Task: estimate the ML-HSE06 result for CdIn2S4 (space group #111).
Answer: electronic permittivity 5.27

Q: What does ML-r2SCAN give for Sr2YO3Cl (space group #129)?
A: The electronic permittivity is 3.41.

Q: What does ML-r2SCAN give for MgCa4Te5 (space group #119)?
A: The electronic permittivity by r2SCAN is 5.00.

Task: estimate the ML-r2SCAN result for La3UO6Br3 (space group #205).
Answer: electronic permittivity 4.64

Task: estimate the ML-HSE06 result for CaTlZnAuO4 (space group #187).
Answer: electronic permittivity 4.78

Q: What does ML-HSE06 give for Cu3AsS3 (space group #198)?
A: The electronic permittivity is 7.78.

Q: What does ML-HSE06 give for NaFeCu3NiF12 (space group #136)?
A: The electronic permittivity is 2.40.

Q: What does ML-HSE06 give for Ca2CuSi2O7 (space group #113)?
A: The electronic permittivity is 2.86.

Q: What does ML-HSE06 give for Ca2Cu3F10 (space group C2/m)?
A: The electronic permittivity is 2.27.

Q: What does ML-HSE06 give for CrFeSb2O6 (space group #15)?
A: The electronic permittivity is 5.02.

Task: estimate the ML-r2SCAN+U and HSE06 result for Na4NiSeO6 (space group #2).
Answer: electronic permittivity 3.07

Q: What does ML-r2SCAN give for SrCa2Si2O7 (space group #139)?
A: The electronic permittivity is 3.44.

Q: What does ML-r2SCAN give for Cs12Ag3PdPb16 (space group #160)?
A: The electronic permittivity is 10.3.

Q: What does ML-PBEsol+U give for Pb2ReO4 (space group #55)?
A: The electronic permittivity is 7.64.

Task: estimate the ML-r2SCAN result for Ag3HfBr7 (space group #8).
Answer: electronic permittivity 4.16

Q: What does ML-HSE06 give for SrCaMg4O6 (space group #76)?
A: The electronic permittivity is 3.21.

Task: estimate the ML-HSE06 result for ScNbSi2O8 (space group #119).
Answer: electronic permittivity 3.99

Task: estimate the ML-r2SCAN result for GaScO3 (space group #74).
Answer: electronic permittivity 4.26

Q: What does ML-r2SCAN give for Si4ON5H (space group #8)?
A: The electronic permittivity by r2SCAN is 3.32.

Task: estimate the ML-HSEsol result for MgAu2HfSe4 (space group #15).
Answer: electronic permittivity 7.40

Task: estimate the ML-HSE06 result for ScAuGe (space group #216).
Answer: electronic permittivity 17.6

Task: estimate the ML-HSE06 result for Lu2NpScAlO9 (space group #14).
Answer: electronic permittivity 4.33

Q: What does ML-r2SCAN give for LaAsP4 (space group #11)?
A: The electronic permittivity is 11.2.

Task: estimate the ML-HSE06 result for Tl2CdGeS4 (space group #121).
Answer: electronic permittivity 6.81

Task: estimate the ML-r2SCAN result for Fe4Ti3O12 (space group #12).
Answer: electronic permittivity by r2SCAN 6.45

Task: estimate the ML-HSE06 result for ScMgCBr (space group #186).
Answer: electronic permittivity 6.59

Task: estimate the ML-HSE06, on the structure from r2SCAN result for NaDyP2O7 (space group P21/c).
Answer: electronic permittivity in HSE06 2.46

Q: What does ML-r2SCAN give for Ge3Te4 (space group #62)?
A: The electronic permittivity by r2SCAN is 17.1.

Q: What does ML-HSE06 give for Ba3MgRu2O9 (space group #63)?
A: The electronic permittivity is 5.19.

Task: estimate the ML-HSE06, on the structure from r2SCAN+U result for Ca2CuMoO6 (space group P1).
Answer: electronic permittivity 4.54

Q: What does ML-HSE06 give for ScAl7O12 (space group #161)?
A: The electronic permittivity is 3.17.

Q: What does ML-r2SCAN and r2SCAN+rVV10 give for NaAsSeS (space group Pm)?
A: The electronic permittivity is 9.8.